Within ML-r²SCAN, RbB3F10 in Fm-3m is found to have a vibrational frequency with the highest IR intensity of 1069 1/cm.

LaAgPbO4 in P4/nmm was studied in ML-r²SCAN, where its vibrational frequency with the highest IR intensity equals 292 1/cm.

SnBa₂Sb₂ in Cc, #9 was studied in ML-r2SCAN+rVV10 and r2SCAN, where its vibrational frequency with the highest IR intensity equals 122 1/cm.

tribarium diarsenide in P3̄m1, #164 was studied in ML-r2SCAN+rVV10 and r2SCAN, where its vibrational frequency with the highest IR intensity equals 111 1/cm.

Within ML-r²SCAN, LaEuAl2O6 in Imm2 is found to have a vibrational frequency with the highest IR intensity of 349 1/cm.

AlYBr₆ in R3, #146 was studied in ML-r²SCAN, where its vibrational frequency with the highest IR intensity equals 297 1/cm.

Within ML-r2SCAN+rVV10 and r2SCAN, ScKGeS₄ in P2₁, #4 is found to have a vibrational frequency with the highest IR intensity of 322 1/cm.

NbRb₂Cl₆ in P3̄m1, #164 was studied in ML-r2SCAN and HSE06, where its vibrational frequency with the highest IR intensity equals 313 1/cm.

ZnYCsS₃ in Cmcm, #63 was studied in ML-r2SCAN+rVV10 and r2SCAN, where its vibrational frequency with the highest IR intensity equals 188 1/cm.

Within ML-r²SCAN, ReRaH₉ in P6₃/mmc, #194 is found to have a vibrational frequency with the highest IR intensity of 1998 1/cm.

Cr₈Fe₃ZnO₁₆ in P4̄m2, #115 was studied in ML-r2SCAN+U and HSE06, where its vibrational frequency with the highest IR intensity equals 468 1/cm.

AlS₂ in P1̄, #2 was studied in ML-r2SCAN+rVV10 and r2SCAN, where its vibrational frequency with the highest IR intensity equals 374 1/cm.

Within ML-r2SCAN+U and HSE06, CaMn8Ni3F24 in Pm is found to have a vibrational frequency with the highest IR intensity of 356 1/cm.

Within ML-r2SCAN+U and HSE06, InCr₃Ga₄O₁₂ in R32, #155 is found to have a vibrational frequency with the highest IR intensity of 482 1/cm.

Within ML-r2SCAN+rVV10 and r2SCAN, Cs2AlBi2 in Cmcm is found to have a vibrational frequency with the highest IR intensity of 266 1/cm.

Within ML-r2SCAN and HSE06, Zr₂NiAg₂F₁₄ in C2/m, #12 is found to have a vibrational frequency with the highest IR intensity of 480 1/cm.

Al₄MgBaO₈ in Imm2, #44 was studied in ML-r²SCAN, where its vibrational frequency with the highest IR intensity equals 766 1/cm.

Al₄CaSrO₈ in Imm2, #44 was studied in ML-r²SCAN, where its vibrational frequency with the highest IR intensity equals 798 1/cm.

Within ML-r²SCAN, PtMgY₂O₆ in P2₁/c, #14 is found to have a vibrational frequency with the highest IR intensity of 494 1/cm.

copper chromium thiophosphate in P2/c, #13 was studied in ML-r2SCAN+rVV10 and PBEsol+U, where its vibrational frequency with the highest IR intensity equals 566 1/cm.

HgRb₂SiTe₄ in I4̄2m, #121 was studied in ML-r2SCAN+rVV10 and r2SCAN, where its vibrational frequency with the highest IR intensity equals 320 1/cm.

Cu₂Ca₃O₄F₂ in I4/mmm, #139 was studied in ML-r2SCAN and HSE06, where its vibrational frequency with the highest IR intensity equals 481 1/cm.

YKFr₂F₆ in Fm3̄m, #225 was studied in ML-r²SCAN, where its vibrational frequency with the highest IR intensity equals 398 1/cm.

CaSb₂O₄ in C2/m, #12 was studied in ML-r2SCAN+rVV10 and r2SCAN, where its vibrational frequency with the highest IR intensity equals 299 1/cm.